Neural-network predictions for real and hypothetical materials.

We ran ML-r2SCANh on SrErGa3SiO3N4 in P63mc and found that its high-frequency dielectric constant ε∞ is 4.30.